ML estimates (not calculations)

(111) Cd2Al2Be2MgGe2N8 surface [#13], from the bulk band edges; ML-DFT-HSE06; valence band maximum below the vacuum level 5.70 eV
C19H15O2P [P-1]; ML-r2SCAN+rVV10; m_e* 6.9 m0